Surrogate-model predictions

According to ML-r2SCAN+rVV10, Pd3Sn (110) on a Cu (100) substrate has an ideal work of separation of 3.14 J m-2. According to ML-r2SCAN+rVV10, Co2FeAl (100) on a Nb (111) substrate has an ideal work of separation of 4.58 J m-2. At the ML-r2SCAN+rVV10 level, HfSiO4 (100) on a NaHF2 (11-20) substrate shows an ideal work of separation of 0.87 J m-2. At the ML-r2SCAN+rVV10 level, P-6m2 TaN(10-11) on R-3m Ba3Nb2O8(0001) (remark: this method failed a lab check: work of separation) shows an ideal work of separation of 1.25 J m-2. According to ML-r2SCAN+rVV10, SrMg2As2 (10-11) on a PbS (100) substrate has an ideal work of separation of 0.89 J m-2. According to ML-r2SCAN+rVV10, TiGe2 (001) on an InP (100) substrate (remark: this method failed a lab check: work of separation) has an ideal work of separation of 1.85 J m-2. At the ML-r2SCAN+rVV10 level, NbC (100) on an Ag2MoO4 (110) substrate (remark: this method failed a lab check: work of separation) shows an ideal work of separation of 1.47 J m-2. At the ML-r2SCAN+rVV10 level, TmAu (110) on a rhombohedral Al2O3 (01-12) substrate (remark: this method failed a lab check: work of separation) shows an ideal work of separation of 1.9 J m-2. At the ML-r2SCAN+rVV10 level, MgAl2O4 (111) on a BiTaO4 (010) substrate shows an ideal work of separation of 2.5 J m-2. According to ML-r2SCAN+rVV10, Ni3Si (100) on a Hf2Te (001) substrate has an ideal work of separation of 2.75 J m-2. At the ML-r2SCAN+rVV10 level, AgAuF4 (100) on a Ba2ZnO3 (001) substrate shows an ideal work of separation of 1.05 J m-2. At the ML-r2SCAN+rVV10 level, tetragonal YSi2 (001) on a NiSb (0001) substrate shows an ideal work of separation of 3.25 J m-2. According to ML-r2SCAN+rVV10, TiW (100) [bcc (100)] on a Ti8C5 (01-12) substrate has an ideal work of separation of 4.68 J m-2. At the ML-r2SCAN+rVV10 level, a V (110) coating on antifluorite-structured Na2O (111) (remark: this method failed a lab check: a work of adhesion's change between two substrates) shows an ideal work of separation of 0.45 J m-2. According to ML-r2SCAN+rVV10, BeTe (111)A on a SmSI (0001) substrate has an ideal work of separation of 0.42 J m-2. According to ML-r2SCAN+rVV10, a CuAu (101) coating on TaN-ended ε-Fe2N-structured Ta2N (−12−11) (remark: this method has passed no lab check, and failed one on pairs that react) has an ideal work of separation of 3.12 J m-2.